Please note that all values here are machine-learned estimates of the indicated method's results, not actual calculations or measurements. Some random noise has been added.

For a layer of Cu(111) on a substrate of Sc-terminated aluminium diboride-type ScB<sub>2</sub>(0001) with 13.0 atoms/nm² of Al sandwiched between them (remark: this method has passed no lab check, and failed one on pairs that react), we find the estimated r2SCAN+rVV10 impurity-modified work of separation to be about 3.14 J/m^2.
Note that the estimated HSE06 hybrid DFT E_bind for neutral defects (isolated defects minus complex) for O-site H paired with Ti-site Au in anatase titania (I41/amd, #141) is 2.4 eV.
The value we adopt for the estimated HSE06 hybrid DFT incremental binding energy (separate cluster and interstitial minus the combined complex, all neutral) of the complex formed when the Ta_i defect joins a cluster of one Te substituted next to a vacancy in Ge is 2.9 eV.
According to estimated HSE06 hybrid DFT, the interstitial trapping energy (energy before capture minus energy after, neutral charge states throughout) for the dopant-decorated vacancy Sb3V in diamond cubic Si (Fd-3m) with one Ru atom in an interstitial position attached equals 1.90 eV.
For the Sb(0001)/Mo-terminated cubic perovskite-type SrMoO<sub>3</sub>(001) interface after the addition of 13.5 atoms of P per square nanometre (remark: not checked against measurements), the estimated r2SCAN meta-GGA work of separation (relaxed separated slabs minus the joined interface, per unit area, with the impurity on its preferred side) is 0.3 J/m^2.
Estimated r2SCAN meta-GGA bulk-to-interface transfer energy (dopant energy at the best interface site minus that in the semiconductor) for the amorphous HfTiO<sub>4</sub>/Si(001) interface with Cr at an interstitial site (remark: an idealized interface; a learned potential made the glass): 0.8 eV.
Entry for P on a host lattice site at an interface site in the W/Ge(110) stack (remark: an idealized interface): estimated r2SCAN meta-GGA minimum segregation energy (interface minus semiconductor interior, at the most favourable site) = -1.35 eV.
When a Pt–Zn defect pair (Pt_{Si}–Znᵢ) in zincblende Si₀.₅Ge₀.₅ (F-43m, no. 216, ordered alloy structure) is treated with estimated HSE06 hybrid DFT, the pair binding energy (neutral pair from neutral constituents, energy cost of separating the pair) is 2.19 eV.
The entry for an interstitial O atom added to a vacancy decorated with two Te on adjacent substitutional sites in diamond-cubic germanium records the estimated HSE06 hybrid DFT trap binding energy (last interstitial only, all species neutral, positive if trapped) as 1.6 eV.
As for a film of Ni(001) on Ga<sub>2</sub>O<sub>3</sub>(010) (β-gallia type) with 5.1 atoms/nm² of Cl at the interface (remark: not checked against measurements), the relaxed film-substrate work of separation with estimated r2SCAN meta-GGA comes out at 0.0 J/m^2.
This section concerns a single Ru interstitial in the interfacial region of Er<sub>3</sub>Si<sub>5</sub>/Ge(001) (remark: an idealized interface), whose interface segregation energy (lowest-energy interface site minus semiconductor bulk site) in estimated r2SCAN meta-GGA is -2.2 eV.
Checked the estimated HSE06 hybrid DFT overall cluster binding energy (all species neutral, positive when more stable than the fully separated parts) for a dopant-vacancy complex of composition B3BiV in Si-I and got 4.2 eV.
With estimated r2SCAN meta-GGA, the relaxed work of separation (impurity left on the energetically preferred surface) for TaN(001) (rock salt type) coated with Ag(111), with C at a coverage of 0.88 ML at the boundary (remark: not checked against measurements) is about 1.0 J/m^2.
